The following values are all machine-learning estimates of the named functional's results, rather than calculations or measurements. Some random noise has been added.

Note on one Ni atom in an interstitial position sitting between the Zr2Cu film and the Si(111) surface (remark: an idealized interface): bulk-to-interface transfer energy (dopant energy at the best interface site minus that in the semiconductor) with ML-r2SCAN is about -1.89 eV.
In the case of S at a site normally held by Si at the Ta5Si3/Si(111) interface (remark: an idealized interface), the bulk-to-interface transfer energy (dopant energy at the best interface site minus that in the semiconductor) from ML-r2SCAN is about -2.5 eV.
With the ML-r2SCAN functional, the minimum segregation energy (interface minus semiconductor interior, at the most favourable site) for LaGe (relaxed from COD 7222537) on SiGe(001) with a single Mo interstitial at the interface (remark: an idealized interface) works out to -1.97 eV.
The value we adopt for the ML-r2SCAN best-site segregation energy of substitutional Zn on the Si site at the interface of SiGe(110) with an overlayer of ZrGe2 (remark: an idealized interface) is -1.0 eV.
According to ML-r2SCAN, the best-site segregation energy for one In atom in place of a host Ge atom at the plane of contact between Ti5Si3 and Ge(001) (remark: an idealized interface) equals about -1.2 eV.
ML-r2SCAN predicts the best-site segregation energy for the Ti_i defect where Ti3Sb meets Si(001) (remark: an idealized interface) to be -1.8 eV.
ML-r2SCAN predicts the interfacial segregation energy (energy at the preferred interface site, taking the semiconductor interior as zero) for C on a host lattice site at the junction of LaGe and Si(111) (remark: an idealized interface) to be about -0.5 eV.
The segregation energy per atom (most stable interface position minus a position inside the semiconductor) that ML-r2SCAN assigns to the N-on-Si substitution at the AuSn (relaxed from COD 1510301)/Si(001) interface (remark: an idealized interface) is about -1.85 eV.
Evaluating the segregation energy (best interface site versus semiconductor bulk, negative values favour pile-up) for interstitial B placed at the W5Si3-on-Si(111) interface (remark: an idealized interface) with ML-r2SCAN gives -3.1 eV.
The ML-r2SCAN functional places the segregation energy (negative when the best interface site is more stable than a site inside the semiconductor) for C at an interstitial site placed at the YTe-on-Si(111) interface (remark: an idealized interface) at -2.1 eV.
For substitutional S placed at the amorphous Ho0.7Si0.3O1.41N0.16-on-Ge(001) interface (remark: an idealized interface; a learned potential made the glass), we find the ML-r2SCAN bulk-to-interface transfer energy (dopant energy at the best interface site minus that in the semiconductor) to be -1.6 eV.
In the case of Bi on the Ge sublattice placed at the WNi4-on-Ge(111) interface (remark: an idealized interface), the dopant segregation energy (positive if the dopant prefers the semiconductor interior to every interface site) from ML-r2SCAN is about -1.44 eV.
System: an interstitial Ru atom sitting between the Gd3Si5 (AlB2 type with ordered vacancies) film and the SiGe(001) surface (remark: an idealized interface); functional: ML-r2SCAN; dopant segregation energy (positive if the dopant prefers the semiconductor interior to every interface site): about -2.6 eV.
For the ZrH (relaxed from COD 1540981)/Si(110) interface with the Li_i defect (remark: an idealized interface), we find the ML-r2SCAN interfacial dopant segregation energy to be about -0.48 eV.
Using ML-r2SCAN, we find that the interfacial dopant segregation energy for the Be_Si substitutional defect at the interface of Si(111) with an overlayer of TiOs (remark: an idealized interface) is -1.8 eV.
In ML-r2SCAN, the minimum segregation energy (interface minus semiconductor interior, at the most favourable site) associated with substitutional Mg on the Ge site at the interface of Ge(001) with an overlayer of amorphous La0.6Al0.4O1.5 (remark: an idealized interface; a learned potential made the glass) is -2.5 eV.
Note that the ML-r2SCAN interfacial segregation energy (energy at the preferred interface site, taking the semiconductor interior as zero) for an interstitial Ag atom at the boundary between Ge(001) and a film of HfSn (remark: an idealized interface) is about -2.1 eV.
Density functional theory with ML-r2SCAN puts the best-site segregation energy (interface minus semiconductor interior) for an interstitial Mn atom at the interface that SiGe(110) forms with ZrSi2 (remark: an idealized interface) at -2.1 eV.
